InAs/GaAs0.3125Sb0.6875 on ZnTe(001)
functional: ML-HSE06 + SOC
remark: this method failed a lab check
valence band offset ΔEv (positive if lower in GaAs₀.₃₁₂₅Sb₀.₆₈₇₅): -0.49 eV

CuAu(101) on Al-ended AlB2(10−14) (aluminium diboride structure)
functional: ML-r2SCAN+rVV10
remark: this method failed a lab check
separation work: 2.48 J/m2

IrMgCa₂K₂Br₁₂ in P2₁/c, no. 14
functional: ML-r2SCAN+rVV10
CBM effective mass: 11.5 m0

GaRhFeZr in F-43m, no. 216
functional: ML-HSE06 hybrid DFT
predicted E_gap: 0.00 eV